Rough figures, taken from calculations and perturbed at random

approximate HSE06 predicts that substitutional Y on the Hf site paired with substitutional Mg on the Hf site at nearest-neighbour distance in monoclinic HfO2 (remark: the host may rearrange around Mg_Hf–Y_Hf(+1)) has a thermodynamic charge transition level (+1/0) from the valence band of 0.12 eV.